A fitted model's guesses

[ML-DFT-r2SCAN] Y5Si3 on top of GaN(10-10): interface energy = 0.0 J/m²
[ML-r2SCAN with HSE06 band edges] Hf2Cu on top of Si(001), with interfacial Zn (remark: this method failed a lab check): electron barrier = 0.3 eV
[ML-r2SCAN with hybrid band edges] single-layer WS2 with an amorphous Si0.7Ga0.3O1.13N0.48 overlayer (remark: a learned potential made the glass; this method failed a lab check): electron barrier = 1.3 eV
[ML-HSE06 + SOC] Si0.78125Ge0.21875/Ge on Si0.5Ge0.5(001) (remark: this method failed a lab check): hole barrier from the first layer into the second = -0.7 eV
[ML-r2SCAN+rVV10] P-43n Ag3PO4(110)/P21/c Nd2Si2O7(001) stack (remark: this method failed a lab check): work of separation = 1.2 J/m²
[ML-HSE06 on a learned potential's paths] MgCdZnO3 [Pm], Mg migration by the vacancy mechanism, charge: 2, path: the easiest: migration barrier = 1.8 eV
[ML-DFT-r2SCAN] ZnMnGeO4 [Pnma], neutral O vacancy, O-rich: defect formation energy = 3.5 eV
[ML-HSE06 + SOC] InAs1−xPx (x = 0.5)/MgSe interface, pseudomorphic on InP(001) (remark: this method failed a lab check): electron barrier from the first layer into the second = 1.0 eV
[ML-DFT-HSE06] Sr12B8Se15 [R-3m]: estimated band gap = 2.4 eV
[ML-r2SCAN+rVV10 with HSE06 band edges] Mg2HgSe3 [Cc], Sc on Mg's site, in the growth that favours it most (remark: further charges may be stable): formation energy with Fermi level in mid gap = 0.4 eV
[ML-r2SCAN+rVV10 with HSE06 band edges] ScBSe3 [R3m], interstitial B, in the growth that favours it most (remark: further charges may be stable): formation energy with Fermi level in mid gap = 2.7 eV
[ML-DFT-r2SCAN] Ni14Sn2Ge3As [C2/m]: estimated band gap = 0.0 eV
[ML-DFT-HSE06] TmAgSe2 [P212121], P on the Se site (remark: further charges may be stable; 4f levels left out): transition level above valence band (0/-1) = 0.2 eV
[ML-r2SCAN+rVV10] F-43m AlP(110) on I4/mmm CsAuCl3(112) (remark: this method failed a lab check): work of separation = 0.9 J/m²
[ML-r2SCAN+U] Ca6TiO8 [Fm-3m]: energy of formation = -3.3 eV per atom
[ML-r2SCAN+rVV10] Os(0001)/AlF3(01−12) (rhombohedral trifluoride type) (remark: this method failed a lab check): work of separation = 0.5 J/m²
[ML-DFT-r2SCAN] ThO2 [Fm-3m], neutral O vacancy, O-rich: defect formation energy = 6.9 eV
[ML-DFT-r2SCAN] Mg2Be9N7 [P63/mmc]: resistivity at 300 K = 30 μΩ cm
[ML-DFT-HSE06] Zn3BeSi4Sb8 [P21]: estimated band gap = 1.1 eV
[ML-DFT-r2SCAN] Li23Pt2O51 [P-6m2]: energy of formation = -1.0 eV per atom
[ML-r2SCAN+rVV10] Sc15Os5C19 [Cm]: energy of formation = -0.6 eV per atom
[ML-r2SCAN+rVV10] Cs6Ge2Se7 [C2/c]: bulk modulus = 16 GPa
[ML-DFT-r2SCAN] Hf2TaAlBa3Zn [P4mm]: bulk modulus = 30 GPa
[ML-DFT-HSE06] MgV2O6 [C2/m], O vacancy (remark: further charges may be stable): transition level above valence band (+1/0) = 3.5 eV